Estimated by a model fitted to DFT

ML-estimated r2SCAN+rVV10 predicts that Pm-3m NdCd(111) on C2/c CaGa4O7(100) (remark: this method failed a lab check: work of separation) has a work of separation of 3.1 J/m².
ML-estimated r2SCAN+rVV10 predicts that TaB(010) with a HfGe₂(010) overlayer has a work of separation of 4.17 J/m².
ML-estimated r2SCAN+rVV10 gives Pm-3m MgAg(100) on I-42d SiO2(100) (remark: this method failed a lab check: work of separation) a work of separation of 2.28 J/m².
ML-estimated r2SCAN+rVV10 gives FeAs₂(010) with a Bi(0001) overlayer (remark: this method failed a lab check: work of separation) a work of separation of 0.48 J/m².
ML-estimated r2SCAN+rVV10 gives Cr(110) with a PrMg(110) overlayer a work of separation of 2.52 J/m².
ML-estimated r2SCAN+rVV10 predicts that NdAlO₃(011̄2) with a BiOF(001) overlayer has a work of separation of 1.19 J/m².
ML-estimated r2SCAN+rVV10 predicts that ZnP₂(001) with a V₃Sb(110) overlayer (remark: this method failed a lab check: work of separation) has a work of separation of 3.65 J/m².
ML-estimated r2SCAN+rVV10 gives Cu₂ZnSiTe₄(001) with a t-ZrO₂(001) overlayer a work of separation of 0.55 J/m².
ML-estimated r2SCAN+rVV10 predicts that RbCaF₃(100) with a Zn₂SnO₄(001) [spinel (100)] overlayer has a work of separation of 1.27 J/m².
ML-estimated r2SCAN+rVV10 predicts that CaS(100) with an AlF₃(112̄0) overlayer has a work of separation of 0.68 J/m².
ML-estimated r2SCAN+rVV10 predicts that P4/nmm LaCuOS(101) on Fm-3m SnTe(111) has a work of separation of 0.69 J/m².
ML-estimated r2SCAN+rVV10 gives CoSi(111) with a Nb₂AlC(0001) overlayer a work of separation of 5.16 J/m².
ML-estimated r2SCAN+rVV10 gives Pm-3m Ni3Si(110) on I4/mmm In(110) a work of separation of 3.14 J/m².
ML-estimated r2SCAN+rVV10 predicts that BaO₂(001) with a ZrB₁₂(111) overlayer (remark: this method failed a lab check: work of separation) has a work of separation of 0.76 J/m².
ML-estimated r2SCAN+rVV10 gives KO(111) with a wurtzite CuI(101̄0) overlayer a work of separation of 0.3 J/m².
ML-estimated r2SCAN+rVV10 gives Hf(101̄1) with a Mg(101̄0) overlayer a work of separation of 2.43 J/m².
ML-estimated r2SCAN+rVV10 gives Pm-3m VTc(100) on Pm-3m Ni3Si(100) a work of separation of 5.16 J/m².
ML-estimated r2SCAN+rVV10 gives CaBr₂(100) with a Pb(100) overlayer (remark: this method failed a lab check: work of separation) a work of separation of 0.23 J/m².
ML-estimated r2SCAN+rVV10 predicts that La₂BiO₂(101) with a CaTi₂O₄(001) overlayer has a work of separation of 1.18 J/m².
ML-estimated r2SCAN+rVV10 gives ZrMo₂(111) with a W₂B(101) overlayer a work of separation of 5.66 J/m².
ML-estimated r2SCAN+rVV10 predicts that NiSi₃P₄(100) with a Sr₂Sn(100) overlayer has a work of separation of 1.63 J/m².
ML-estimated r2SCAN+rVV10 predicts that Fm-3m HoS(100) on Pm-3m TmTl(100) has a work of separation of 1.91 J/m².
ML-estimated r2SCAN+rVV10 gives Ag(111) with a LaRh₂(110) overlayer a work of separation of 2.35 J/m².
ML-estimated r2SCAN+rVV10 predicts that YRh₂(110) with a ScPt(110) overlayer has a work of separation of 3.2 J/m².
ML-estimated r2SCAN+rVV10 gives SnO₂(100) with a Ru₂B₃(101̄2) overlayer (remark: this method failed a lab check: work of separation) a work of separation of 2.26 J/m².
ML-estimated r2SCAN+rVV10 gives Im-3m V(110) on Fm-3m ScS(100) a work of separation of 2.42 J/m².
ML-estimated r2SCAN+rVV10 gives Ag₂F(011̄1) with an InTe(100) overlayer a work of separation of 0.9 J/m².
ML-estimated r2SCAN+rVV10 predicts that I4/mmm NbPd3(101) on Im-3m V(110) has a work of separation of 4.48 J/m².
ML-estimated r2SCAN+rVV10 gives K(110) in contact with V-terminated V₃Si(001) (remark: this method has passed no lab check, and failed one on pairs that react) a work of separation of 0.91 J/m².
ML-estimated r2SCAN+rVV10 predicts that Fm-3m DyH2(111) on F-43m SiC(111)B (remark: this method failed a lab check: work of separation) has a work of separation of 3.23 J/m².
ML-estimated r2SCAN+rVV10 gives Pnma Co2Si(101) on P63/mmc MnAs(10-10) a work of separation of 2.89 J/m².
ML-estimated r2SCAN+rVV10 gives V(110) in contact with LaGaO₃(100) (remark: this method failed a lab check: a work of adhesion's change between two substrates) a work of separation of 3.23 J/m².